At the ML-DFT-r2SCAN level, the a-HfSiO₄–W₃Ru interface (remark: a learned potential made the glass) shows an ideal work of separation with unrelaxed surfaces of 1.6 J m-2.
According to ML-DFT-r2SCAN, orthorhombic MoNb₁₂Al₃ (121) in Pmmm has an electron work function of 3.9 eV.
At the ML-DFT-r2SCAN level, hexagonal Nd₂Fe₁₂P₇ in P-6 shows a plasma frequency ωp of 1.1 eV.
According to ML-r²SCAN+rVV10, a stack of two CuI₂O₆ monolayers (remark: this method failed a lab check) has a reversible work of separation per unit interface area of 0.71 J m-2.
At the ML-DFT-HSE06 level, V_N in triclinic C₁₉H₁₇NS₂ in P-1 (remark: further charges may be stable) shows a (+/0) donor level above the valence band of 0.2 eV.
According to ML-DFT-r2SCAN, triclinic CaAl₂Sn₂S₅ in P-1 has an ion-clamped dielectric constant of 7.4.
According to ML-DFT-r2SCAN, orthorhombic SrCu₃Au₂ (001) in Pnma has an adsorption energy E_ads of H at the r2SCAN level of -0.4 eV.
According to ML-r²SCAN+rVV10, amorphous Hf42Al30Sc18Zr10 oxynitride with 22% N (remark: a learned potential made the glass) has an E_form of -3.1 eV per atom.